Formula	Space group	Method	Effective mass of electrons [m₀]
SrOHBr	Cm	ML-r2SCAN	0.4